Estimated by a model fitted to DFT

{"formula": "monoclinic ZrO2", "sg": "P21/c", "case": "S on O's site next to Si on Zr's site", "xc": "ML-estimated HSE06", "association energy for S_O(0) + Si_Zr(0) → S_O–Si_Zr(0) [eV]": 1.62}
{"formula": "zinc-blende InP", "case": "N atom at an interstitial site beside Zr replacing an In atom", "xc": "estimated HSE06", "charge-conserving binding energy for Zr_In(+1) + N_i(-1) → Zr_In–N_i(0) [eV]": 0.95}
{"formula": "zinc-blende CdTe", "case": "interstitially diffusing Cr [0]", "xc": "estimated r2SCAN", "diffusion barrier [eV]": 0.49}
{"formula": "zinc-blende GaAs", "case": "I at an As site paired with Ti substituting for Ga", "xc": "ML-HSE06", "remark": "shallow levels aren't counted", "position of the +2/+1 level above the VBM [eV]": 1.12}
{"formula": "HfO2", "sg": "P21/c", "case": "interstitial Al with charge +1, monoclinic", "xc": "ML-HSE06", "migration energy [eV]": 2.69}
{"formula": "bixbyite In2O3", "case": "single Sn atom replacing In in the first coordination shell of substitutional Ca on the In site", "xc": "ML-predicted HSE06", "remark": "shallow levels aren't counted", "thermodynamic charge transition level (+1/0) from the valence band [eV]": 0.36}
{"formula": "HfZrO4", "sg": "Pc", "case": "K in place of one Hf atom paired with a vacant Zr site, an ordered alloy", "xc": "ML-estimated HSE06", "remark": "shallow levels aren't counted", "ε(-1/-2) − E_V [eV]": 1.73}
{"formula": "diamond cubic Si", "sg": "Fd-3m", "case": "interstitial Co next to interstitial vanadium (V, which isn't a vacancy)", "xc": "surrogate DFT-HSE06", "complex binding energy for EF = Ev + Eg/2 (positive if bound) [eV]": 0.18}
{"formula": "wurtzite GaN", "case": "W substituting for Ga as a nearest neighbour of one K atom in place of a host Ga atom", "xc": "ML-predicted HSE06", "remark": "shallow levels aren't counted", "+2/+1 level, VBM-referenced [eV]": 0.59}
{"formula": "bixbyite Sc2O3", "case": "B on Sc's site next to Re on Sc's site", "xc": "estimated HSE06", "binding energy (positive if they attract) (B_Sc(0) + Re_Sc(-1) → B_Sc–Re_Sc(-1)) [eV]": 0.79}
{"formula": "2H-MoS2", "sg": "P63/mmc", "case": "Cl at a site normally held by S immediately neighbouring one O atom in place of a host S atom", "xc": "ML-predicted HSE06", "fixed-charge binding energy (q = 0) [eV]": 0.17}
{"formula": "periclase (MgO)", "case": "Fe_Mg-Nb_Mg complex", "xc": "surrogate HSE06", "remark": "shallow levels aren't counted", "transition level above valence band (+1/0) [eV]": 5.19}
{"formula": "SiGe, ordered as zinc blende (the real alloy is random)", "case": "nearest-neighbour pair of Ge on the Si sublattice and one B atom in place of a host Ge atom", "xc": "ML-estimated HSE06", "association energy for B_Ge(-1) + Ge_Si(0) → B_Ge–Ge_Si(-1) [eV]": 0.05}
{"formula": "C", "sg": "Fd-3m", "case": "B_C-K_C complex", "xc": "ML-predicted HSE06", "equilibrium binding energy at mid-gap [eV]": 0.62}
{"formula": "YOF", "sg": "R-3m", "case": "S atom at an interstitial site carrying total charge -2, rhombohedral", "xc": "ML-predicted r2SCAN", "migration enthalpy [eV]": 1.77}
{"formula": "zinc-blende BAs", "case": "H interstitial beside Ba at a B site", "xc": "surrogate HSE06", "binding energy for E_F pinned at the valence band's top [eV]": 0.75}
{"formula": "CaF2", "case": "Mo atom at an interstitial site with charge +4, fluorite-type", "xc": "ML-estimated HSE06", "long-range migration barrier [eV]": 2.46}
{"formula": "rutile SnO2", "sg": "P42/mnm", "case": "Na_i interstitial beside a Si_Sn substitution", "xc": "ML-HSE06", "binding energy for E_F pinned at the valence band's top [eV]": 0.02}
{"formula": "sinoite (Si2N2O)", "case": "Mg_Si-Be_i pair", "xc": "surrogate HSE06", "pair binding energy (Mg_Si(-2) + Be_i(0) → Mg_Si–Be_i(-2)) [eV]": 0.61}
{"formula": "rhombohedral LaAlO3", "sg": "R-3c", "case": "complex of Cd replacing an Al atom and Li in place of one Al atom", "xc": "surrogate HSE06", "remark": "shallow levels aren't counted", "position of the +2/+1 level above the VBM [eV]": 0.25}
{"formula": "α-quartz SiO2", "case": "nearest-neighbor pair of a P atom occupying an O site and Ga substituting for Si", "xc": "ML-estimated HSE06", "binding energy (positive if they attract) (Ga_Si(0) + P_O(+2) → Ga_Si–P_O(+2)) [eV]": 4.63}
{"formula": "anatase (TiO2)", "case": "nearest-neighbour configuration of La on the Ti sublattice and Ca occupying one Ti site", "xc": "ML-estimated HSE06", "remark": "shallow levels aren't counted", "location of ε(+1/0) above the valence band edge [eV]": 0.98}
{"formula": "crystalline InGaZnO4, with Ga and Zn ordered in rows", "case": "Al on In's site next to Re on Ga's site", "xc": "estimated HSE06", "binding energy of the complex formed via Al_In(0) + Re_Ga(+4) → Al_In–Re_Ga(+4) [eV]": 0.06}
{"formula": "β-Ga2O3", "case": "Mo on Ga's site next to N on O's site", "xc": "ML-estimated HSE06", "neutral-state association energy [eV]": 1.5}